Machine-learning estimates, not calculations

cassiterite (SnO$_2$), pair made of a N dopant on an O site and interstitial H
functional: ML-HSE
binding energy of the complex (isolated defects minus complex) for p-type limit, E$_F$ = E$_v$: -1.22 eV

periclase (MgO), pair made of a Li dopant on a Mg site and a N dopant on an O site
functional: ML-estimated HSE
binding energy of the complex (isolated defects minus complex) for Li$_{\mathrm{Mg}}^{0}$ + N$_{\mathrm{O}}^{4+}$ ⇌ (Li$_{\mathrm{Mg}}$–N$_{\mathrm{O}}$)$^{4+}$: 2.52 eV

wurtzite GaN (space group P63mc), Hf on Ga's site next to interstitial H
functional: estimated HSE
binding energy of the complex (isolated defects minus complex) for Hf$_{\mathrm{Ga}}^{+}$ + H$_{\mathrm{i}}^{-}$ ⇌ (Hf$_{\mathrm{Ga}}$–H$_{\mathrm{i}}$)$^{0}$: 1.19 eV

InGaZnO$_4$ (space group P2/m), pair made of a Br dopant on an O site and a Hf dopant on a Zn site, compositionally ordered alloy
functional: surrogate HSE
binding energy of the complex (isolated defects minus complex) for p-type limit, E$_F$ = E$_v$: -1.04 eV

beta-Si$_3$N$_4$ (space group P6$_3$/m), pair made of a Ti dopant on a Si site and a Ti dopant on a Si site
functional: ML-estimated HSE
binding energy of the complex (isolated defects minus complex) for Ti$_{\mathrm{Si}}^{-}$ + Ti$_{\mathrm{Si}}^{0}$ ⇌ (Ti$_{\mathrm{Si}}$–Ti$_{\mathrm{Si}}$)$^{-}$: 0.35 eV

ordered Hf$_{0.5}$Zr$_{0.5}$O$_2$ (space group Pc), pair made of a Ca dopant on a Hf site and interstitial C, compositionally ordered alloy
functional: surrogate HSE
binding energy of the complex (isolated defects minus complex) for Ca$_{\mathrm{Hf}}^{2-}$ + C$_{\mathrm{i}}^{2-}$ ⇌ (Ca$_{\mathrm{Hf}}$–C$_{\mathrm{i}}$)$^{4-}$: -0.25 eV

α-Al$_2$O$_3$ (space group R-3c), pair made of a Ca dopant on an Al site and interstitial Mn
functional: ML-HSE
binding energy of the complex (isolated defects minus complex) for Ca$_{\mathrm{Al}}^{-}$ + Mn$_{\mathrm{i}}^{-}$ ⇌ (Ca$_{\mathrm{Al}}$–Mn$_{\mathrm{i}}$)$^{2-}$: 0.03 eV

alpha-CaF$_2$, pair made of interstitial Cl and interstitial Na
functional: ML-predicted HSE
binding energy of the complex (isolated defects minus complex) for Cl$_{\mathrm{i}}^{-}$ + Na$_{\mathrm{i}}^{+}$ ⇌ (Cl$_{\mathrm{i}}$–Na$_{\mathrm{i}}$)$^{0}$: 0.88 eV

rutile GeO$_2$, pair made of an As dopant on a Ge site and a Ca dopant on a Ge site
functional: estimated HSE
binding energy of the complex (isolated defects minus complex) for As$_{\mathrm{Ge}}^{+}$ + Ca$_{\mathrm{Ge}}^{2-}$ ⇌ (As$_{\mathrm{Ge}}$–Ca$_{\mathrm{Ge}}$)$^{-}$: 1.09 eV

bixbyite In$_2$O$_3$, pair made of a Fe dopant on an In site and a Mo dopant on an In site
functional: surrogate HSE
binding energy of the complex (isolated defects minus complex) for Fe$_{\mathrm{In}}^{0}$ + Mo$_{\mathrm{In}}^{2+}$ ⇌ (Fe$_{\mathrm{In}}$–Mo$_{\mathrm{In}}$)$^{2+}$: 0.56 eV

alpha-Ge, pair made of a substitutional As impurity and a substitutional Zn impurity
functional: ML-estimated HSE
binding energy of the complex (isolated defects minus complex) for neutral pair from neutral constituents: 1.62 eV

zinc-blende InP (space group F-43m), S on P's site next to Te on P's site
functional: ML-estimated HSE
binding energy of the complex (isolated defects minus complex) for neutral pair from neutral constituents: -0.29 eV

m-HfO$_2$, pair made of a Br dopant on an O site and a La dopant on a Hf site
functional: ML-estimated HSE
binding energy of the complex (isolated defects minus complex) for neutral pair from neutral constituents: 5.2 eV

anatase TiO2 (space group I41/amd), B on Ti's site next to F on O's site
functional: ML-estimated HSE
binding energy of the complex (isolated defects minus complex) for n-type limit, E$_F$ = E$_c$: 0.43 eV

wurtzite ZnO, pair made of a Sn dopant on a Zn site and interstitial Cu
functional: ML-estimated HSE
binding energy of the complex (isolated defects minus complex) for Sn$_{\mathrm{Zn}}^{2+}$ + Cu$_{\mathrm{i}}^{2+}$ ⇌ (Sn$_{\mathrm{Zn}}$–Cu$_{\mathrm{i}}$)$^{4+}$: -1.78 eV

monoclinic ZrO2 (space group P21/c), C on O's site next to interstitial O
functional: ML-estimated HSE
binding energy of the complex (isolated defects minus complex) for C$_{\mathrm{O}}^{2-}$ + O$_{\mathrm{i}}^{2-}$ ⇌ (C$_{\mathrm{O}}$–O$_{\mathrm{i}}$)$^{4-}$: -0.59 eV

ceria (CeO2) (space group Fm-3m), interstitial F next to interstitial Li
functional: ML-predicted HSE
binding energy of the complex (isolated defects minus complex) for F$_{\mathrm{i}}^{0}$ + Li$_{\mathrm{i}}^{+}$ ⇌ (F$_{\mathrm{i}}$–Li$_{\mathrm{i}}$)$^{+}$: 0.41 eV

beta-Ga$_2$O$_3$, pair made of a Cl dopant on an O site and interstitial K
functional: surrogate HSE
binding energy of the complex (isolated defects minus complex) for neutral pair from neutral constituents: -0.37 eV

4H-SiC (space group P6$_3$mc), pair made of a Mg dopant on a Si site and interstitial F
functional: ML-estimated HSE
binding energy of the complex (isolated defects minus complex) for p-type limit, E$_F$ = E$_v$: 1.54 eV

sinoite (Si$_2$N$_2$O), pair made of a Cl dopant on an O site and a Ga dopant on a Si site
functional: ML-predicted HSE
binding energy of the complex (isolated defects minus complex) for p-type limit, E$_F$ = E$_v$: 0.79 eV

wurtzite BeO (space group P6$_3$mc), pair made of a F dopant on an O site and interstitial Co
functional: estimated HSE
binding energy of the complex (isolated defects minus complex) for E$_F$ = E$_v$ + E$_g$/2: -0.58 eV

c-Si, pair made of a substitutional P impurity and a substitutional Pd impurity
functional: ML-estimated HSE
binding energy of the complex (isolated defects minus complex) for P$_{\mathrm{Si}}^{+}$ + Pd$_{\mathrm{Si}}^{-}$ + e⁻ ⇌ (P$_{\mathrm{Si}}$–Pd$_{\mathrm{Si}}$)$^{-}$: 0.98 eV

cubic GaAs, pair made of a Si dopant on a Ga site and interstitial Be
functional: surrogate HSE
binding energy of the complex (isolated defects minus complex) for neutral pair from neutral constituents: 0.4 eV

zinc-blende SiGe (space group F-43m), B on Si's site next to interstitial vanadium (V, which isn't a vacancy), an ordered alloy
functional: surrogate HSE
binding energy of the complex (isolated defects minus complex) for B$_{\mathrm{Si}}^{-}$ + vanadium$_{\mathrm{i}}^{+}$ ⇌ (B$_{\mathrm{Si}}$–vanadium$_{\mathrm{i}}$)$^{0}$: 0.58 eV